Estimates, from a fitted model

For each compound: ML-estimated elastic modulus [GPa]; ML-estimated Debye temperature [kelvins]; ML-estimated formation enthalpy [eV per atom]; ML-estimated volume per atom [Å³]
Ca0.01Y0.99CrO3: 260 600 -3.21 10.89
NaIn<sub>0.8</sub>Fe<sub>0.2</sub>O<sub>2</sub>: 137 439 -1.86 12.07
Hf<sub>2</sub>ZrN<sub>4</sub>: 334 503 -1.80 10.93
Co<sub>1.62</sub>Ni<sub>0.38</sub>Zn<sub>11</sub>: 136 352 -0.14 13.81
Mn<sub>3</sub>PtAs: 133 283 -0.39 15.02
BaSn<sub>0.05</sub>Hf<sub>0.95</sub>O<sub>3</sub>: 255 482 -3.69 14.49
HfNbTaTiNdN<sub>5</sub>: 370 508 -1.61 11.75
monoclinic Sc<sub>0.4</sub>Yb<sub>1.6</sub>Si<sub>2</sub>O<sub>7</sub> (C2/m, no. 12): 194 514 -3.50 12.33
cubic Si<sub>0.72</sub>Sb<sub>0.28</sub> (Fd-3m, no. 227): 101 355 0.07 22.7
Ti<sub>3</sub>Si<sub>0.59</sub>Ge<sub>0.41</sub>C<sub>2</sub>: 320 739 -0.90 12.09
monoclinic N<sub>2</sub>Te<sub>5</sub> (C2/c, no. 15): 35.4 157 0.36 26.1
Nb<sub>2</sub>BTe: 203 377 -0.62 16.53
VSnIr<sub>2</sub>: 218 263 -0.32 15.36
Si<sub>25</sub>H<sub>30</sub>SO<sub>2</sub>: 27.0 338 -0.06 15.38
NbMn4Al8: 208 531 -0.32 14.42
Hf0.9Nb0.1B2: 533 704 -1.07 9.85